ML estimates for materials that may not exist.

When P63mc BeO(10-10) on Fm-3m Ni(110) is calculated with ML-r²SCAN+rVV10 (remark: this method failed a lab check), the work of separation is 1.60 J/m².
When cubic RbBr(110) deposited on hexagonal CdS(11-20) is calculated with ML-r²SCAN+rVV10 (remark: this method failed a lab check), the work of separation is 0.33 J/m².
When hexagonal Cd(10-10) deposited on orthorhombic BaCl<sub>2</sub>(001) is calculated with ML-r²SCAN+rVV10 (remark: this method failed a lab check), the work of separation is 0.36 J/m².
We ran ML-r²SCAN+rVV10 on tetragonal Ba<sub>2</sub>ZrO<sub>4</sub>(001) deposited on hexagonal Cr<sub>2</sub>AlC(10-10) (remark: this method failed a lab check) and found that its work of separation is 0.86 J/m².